Estimates for ideal, clean interfaces

Compound	Method	Remark	Work of separation [J/m²]
NdHg (110) grown on Rb2PtC2 (10-10)	ML-r2SCAN+rVV10	this method failed a lab check: work of separation	0.46
Fd-3m NdPt2(100) on Pnma Sr2Sn(001)	ML-r2SCAN+rVV10	this method failed a lab check: work of separation	1.84
MoN (0001) covered by Au (001)	ML-r2SCAN+rVV10	this method has passed no lab check, and failed one on pairs that react	1.92
I4/mmm Ba2ZrS4(001) on R-3m MgCN2(01-12)	ML-r2SCAN+rVV10	-	0.73
B6As (10-11) grown on BaF2 (110)	ML-r2SCAN+rVV10	-	0.42
ZnSnAs2 (100) grown on LaOCl (001)	ML-r2SCAN+rVV10	-	0.35
HfN (110) covered by Al (001)	ML-r2SCAN+rVV10	this method has passed no lab check, and failed one on pairs that react	3.03
Al3Sc(111) on O-ended PdCoO2(0001) (delafossite structure)	ML-r2SCAN+rVV10	this method has passed no lab check, and failed one on pairs that react	4.47
V3Ge (100) grown on W5Si3 (100)	ML-r2SCAN+rVV10	-	3.54
HfSiO4 (110) grown on Sr2TiO4 (110)	ML-r2SCAN+rVV10	-	1.72
NbTe2 (20-1) grown on LaCd (111)	ML-r2SCAN+rVV10	-	1.62
SmSF (001) grown on AgBr (110)	ML-r2SCAN+rVV10	-	0.71